Q: What does ML-r2SCAN meta-GGA give for AgZn2RhO4 in Pmn21?
A: The G is 25.3 GPa.